The interchange of one N atom and one S atom in monoclinic Sr(SHfN)2 [C2/c, monoclinic] (charge: 0) was studied in ML-DFT (r2SCAN), where its site-exchange energy for two neighboring atoms equals 2.24 eV.
Within ML-DFT (r2SCAN), the interchange of one Mn atom and one Mg atom in cubic MnMg [Pm-3m, cubic] (charge: 0) is found to have a site-exchange energy for two neighboring atoms of 0.49 eV.
Ru and Pt on each other's sites in Ru3Pt [Pm-3n] (charge: 0) was studied in ML-DFT (r2SCAN), where its site-exchange energy for two neighboring atoms equals 0.01 eV.
Within ML-DFT (r2SCAN), the interchange of one Fe atom and one Ge atom in cubic Fe3Ge [Pm-3n, cubic] (charge: 0) is found to have a site-exchange energy for two neighboring atoms of 1.61 eV.
Within ML-DFT (r2SCAN), the interchange of one Cu atom and one V atom in monoclinic Cu3V4Se8 [Cm, monoclinic] (charge: 0) is found to have a site-exchange energy for two neighboring atoms of 0.84 eV.
In and Hf on each other's sites in Hf2InN [P63/mmc] (charge: 0) was studied in ML-DFT (r2SCAN), where its site-exchange energy for two neighboring atoms equals 3.83 eV.
Within ML-DFT (r2SCAN), As and K on each other's sites in RbK3Na2As2 [P3m1] (charge: 0) is found to have a site-exchange energy for two neighboring atoms of 2.49 eV.
The interchange of one Ge atom and one Cr atom in monoclinic RbCrGeSe3 [P2_1/m, monoclinic] (charge: 0) was studied in ML-DFT (r2SCAN), where its site-exchange energy for two neighboring atoms equals 1.75 eV.
Within ML-DFT (r2SCAN), the interchange of one Al atom and one Ga atom in orthorhombic Ba5Al5Ga [Cmcm, orthorhombic] (charge: 0) is found to have a site-exchange energy for two neighboring atoms of 0.25 eV.
The interchange of one C atom and one N atom in tetragonal Sc2CN [P4/mmm, tetragonal] (charge: 0) was studied in ML-DFT (r2SCAN), where its site-exchange energy for two neighboring atoms equals -0.26 eV.
Within ML-DFT (r2SCAN), the interchange of one Sr atom and one Li atom in triclinic Li2Sr2UO2S4 [P-1, triclinic] (charge: 0) is found to have a site-exchange energy for two neighboring atoms of 1.56 eV.
The interchange of one Ni atom and one Ge atom in orthorhombic NiGe [Pnma, orthorhombic] (charge: 0) was studied in ML-DFT (r2SCAN), where its site-exchange energy for two neighboring atoms equals 2.46 eV.
Within ML-DFT (r2SCAN), the interchange of one Zn atom and one Ga atom in trigonal UTaZn3Ga3Os2 [P3m1, trigonal] (charge: 0) is found to have a site-exchange energy for two neighboring atoms of 0.01 eV.
The interchange of one Zn atom and one Mn atom in orthorhombic Pd3Mn2Zn9 [Immm, orthorhombic] (charge: 0) was studied in ML-DFT (r2SCAN), where its site-exchange energy for two neighboring atoms equals 0.03 eV.
Within ML-DFT (r2SCAN), the interchange of one Ag atom and one Ba atom in tetragonal BaAgSeF [P4/nmm, tetragonal] (charge: 0) is found to have a site-exchange energy for two neighboring atoms of 3.83 eV.
Within ML-DFT (r2SCAN), Te and Y on each other's sites in Y2Cu(SeO4)2(TeO3)2 [P-1] (charge: 0) is found to have a site-exchange energy for two neighboring atoms of 2.25 eV.
The interchange of one Ag atom and one Be atom in orthorhombic AgBe2GaS4 [Pmn2_1, orthorhombic] (charge: 0) was studied in ML-DFT (r2SCAN), where its site-exchange energy for two neighboring atoms equals 0.63 eV.
Within ML-DFT (r2SCAN), Ta and Zr on each other's sites in TlPbZrTaO6 [Pmn21] (charge: 0) is found to have a site-exchange energy for two neighboring atoms of 0.19 eV.
Within ML-DFT (r2SCAN), the interchange of one Al atom and one In atom in monoclinic InAl7N8 [Cm, monoclinic] (charge: 0) is found to have a site-exchange energy for two neighboring atoms of -0.62 eV.
The interchange of one Ba atom and one Pb atom in monoclinic Ba2PbBiO6 [C2/m, monoclinic] (charge: 0) was studied in ML-DFT (r2SCAN), where its site-exchange energy for two neighboring atoms equals 2.13 eV.
The interchange of one Nb atom and one Sn atom in hexagonal NbSn2 [P6_222, hexagonal] (charge: 0) was studied in ML-DFT (r2SCAN), where its site-exchange energy for two neighboring atoms equals 2.77 eV.
The interchange of one Ca atom and one Zn atom in Ca3Zn3Te2O12 garnet (charge: 0) was studied in ML-DFT (r2SCAN), where its site-exchange energy for two neighboring atoms equals 2.64 eV.
Within ML-DFT (r2SCAN), the interchange of one Ga atom and one Ca atom in monoclinic Sr2CaLu4Ga2O12 [P2_1, monoclinic] (charge: 0) is found to have a site-exchange energy for two neighboring atoms of 2.69 eV.
Within ML-r2SCAN+rVV10, Cs and U on each other's sites in Cs5U2Te4BrCl8 [P-1] (charge: 0) is found to have a site-exchange energy for two neighboring atoms of 2.53 eV.
Within ML-r2SCAN+rVV10, the interchange of one S atom and one Fe atom in monoclinic K7GaFe7S15 [C2/c, monoclinic] (charge: 0) is found to have a site-exchange energy for two neighboring atoms of 2.79 eV.
Within ML-DFT (r2SCAN), the interchange of one Al atom and one In atom in cubic In3AlP4 [P-43m, cubic] (charge: 0) is found to have a site-exchange energy for two neighboring atoms of -0.09 eV.
The interchange of one Au atom and one Ca atom in orthorhombic CaAuGe2 [Cmcm, orthorhombic] (charge: 0) was studied in ML-DFT (r2SCAN), where its site-exchange energy for two neighboring atoms equals 1.90 eV.
The interchange of one Ni atom and one Cu atom in monoclinic NiCu2TeO6 [C2/c, monoclinic] (charge: 0) was studied in ML-DFT (r2SCAN), where its site-exchange energy for two neighboring atoms equals 0.61 eV.
Within ML-r2SCAN+rVV10, the interchange of one Pb atom and one Sn atom in cubic Pb3SnTe4 [Pm-3m, cubic] (charge: 0) is found to have a site-exchange energy for two neighboring atoms of -0.05 eV.
Within ML-DFT (r2SCAN), the interchange of one Au atom and one Ta atom in tetragonal Ta5Au3 [I4/mcm, tetragonal] (charge: 0) is found to have a site-exchange energy for two neighboring atoms of 0.99 eV.
The interchange of one Mo atom and one O atom in monoclinic MoO3 [C2/c, monoclinic] (charge: 0) was studied in ML-DFT (r2SCAN), where its site-exchange energy for two neighboring atoms equals 7.84 eV.
The interchange of one V atom and one Te atom in trigonal VTe2 [P-3m1, trigonal] (charge: 0) was studied in ML-r2SCAN+rVV10, where its site-exchange energy for two neighboring atoms equals 3.49 eV.